These calculated values have been blurred a little, so none is exact

{"compound": "monoclinic HfO2", "system": "Ba_Hf-N_O complex", "method": "approximate HSE06", "remark": "the host may rearrange around Ba_Hf(0)", "binding energy for Ba_Hf(0) + N_O(+2) → Ba_Hf–N_O(+2) [eV]": 3.31}
{"compound": "α-quartz SiO2", "system": "S_O substitutional defect with a vacancy left by a missing Si atom as its nearest neighbour", "method": "approximate HSE06", "remark": "S_O(+2) may not be converged; the host may rearrange around S_O(+2)", "binding energy (positive if they attract) (S_O(+2) + v_Si(0) → S_O–v_Si(+2)) [eV]": 12.62}
{"compound": "silicon", "system": "nearest-neighbour configuration of the Te_Si substitutional defect and substitutional C on the Si site", "method": "approximate HSE06", "equilibrium binding energy at the conduction band's bottom [eV]": 0.97}
{"compound": "beta-Si3N4", "space_group": "P63/m", "system": "Hf on the Si site paired with a vacant N site", "method": "approximate HSE06", "binding energy (positive if they attract) (Hf_Si(-1) + v_N(-1) → Hf_Si–v_N(-2)) [eV]": 2.34}
{"compound": "theta-Al2O3", "system": "first-neighbour pair formed by N at a site normally held by O and the V_O defect", "method": "approximate HSE06", "neutral binding energy [eV]": 1.42}
{"compound": "rutile TiO2", "space_group": "P42/mnm", "system": "one Al atom in place of a host Ti atom as a nearest neighbour of the Mg-on-Ti substitution", "method": "approximate HSE06", "remark": "sensitive to the host's soft mode", "binding energy for Al_Ti(-1) + Mg_Ti(-2) → Al_Ti–Mg_Ti(-3) [eV]": 0.38}
{"compound": "quartz-type GeO2", "system": "P_Ge-V_O complex", "method": "approximate HSE06", "remark": "the host may rearrange around P_Ge(-1)", "binding energy for E_F pinned at the conduction band's bottom [eV]": 0.15}
{"compound": "bixbyite Sc2O3", "system": "F_O-Si_Sc pair", "method": "approximate HSE06", "binding energy, neutral complex from neutral partners [eV]": 1.4}
{"compound": "HfZrO4", "space_group": "Pc", "system": "complex of gallium replacing a hafnium atom and tantalum at a hafnium site, an ordered alloy", "method": "approximate HSE06", "remark": "some electrons of Ga_Hf–Ta_Hf(-4) may be the host's own; the host may rearrange around Ga_Hf–Ta_Hf(-4); some electrons of Ta_Hf(-3) may be the host's own", "defect-pair binding energy for Ga_Hf(-1) + Ta_Hf(-3) → Ga_Hf–Ta_Hf(-4) [eV]": -0.41}
{"compound": "diamond", "system": "B on C's site next to Si on C's site", "method": "approximate HSE06", "complex binding energy with E_F at the conduction band's bottom [eV]": -1.8}
{"compound": "4H-SiC", "system": "1NN complex of a single F interstitial with the Sc-on-Si substitution", "method": "approximate HSE06", "fixed-charge binding energy (q = +1) [eV]": 1.42}
{"compound": "InGaZnO4", "space_group": "P2/m", "system": "empty Zn lattice site as a nearest neighbour of substitutional Sn on the In site, an ordered alloy", "method": "approximate HSE06", "remark": "Sn_In–v_Zn can rearrange into a lower defect", "binding energy (positive if they attract) (Sn_In(+1) + v_Zn(-2) → Sn_In–v_Zn(-1)) [eV]": 0.52}
{"compound": "bulk 2H-MoS2", "system": "P on S's site next to Ti on Mo's site", "method": "approximate HSE06", "binding energy (positive if they attract) (P_S(-1) + Ti_Mo(-1) → P_S–Ti_Mo(-2)) [eV]": -0.74}
{"compound": "In0.5Ga0.5As, with In and Ga in alternate (001) planes (the real alloy is mostly random)", "system": "Ga vacancy next to the Te-on-As substitution", "method": "approximate HSE06", "remark": "v_Ga can rearrange into a lower defect", "neutral complex dissociation energy [eV]": 1.11}
{"compound": "zinc-blende SiGe", "system": "nearest-neighbor pair of P on the Si site and a P_Si substitution, an ordered alloy", "method": "approximate HSE06", "remark": "P_Si–P_Si can rearrange into a lower defect; P_Si(+1) can rearrange into a lower defect", "binding energy (positive if they attract) (P_Si(+1) + P_Si(+1) + e⁻ → P_Si–P_Si(+1)) [eV]": -0.31}
{"compound": "MgO", "space_group": "Fm-3m", "system": "nearest-neighbor pair of N at an O site and substitutional F on the O sublattice", "method": "approximate HSE06", "neutral binding energy [eV]": 4.28}